Estimated by a model fitted to DFT

Sn on Ga's site next to interstitial Cr in InGaZnO4 (P2/m) (an ordered alloy) was studied in ML-predicted HSE06 hybrid DFT (remark: shallow levels aren't counted), where its transition level above valence band (+4/+3) equals 0.8 eV.

Na on Zn's site next to Ta on Zn's site in wurtzite ZnO (P63mc) was studied in ML-predicted HSE06 hybrid DFT (remark: shallow levels aren't counted), where its transition level above valence band (+2/+1) equals 2.17 eV.

Within ML-predicted HSE06 hybrid DFT, the Hᵢ–Na_Al complex in wurtzite AlN (remark: shallow levels aren't counted) is found to have a transition level above valence band (-1/-3) of 4.81 eV.

The I_O–Al_La complex in hexagonal La₂O₃ was studied in estimated HSE06 hybrid DFT (remark: shallow levels aren't counted), where its transition level above valence band (+5/+3) equals 0.45 eV.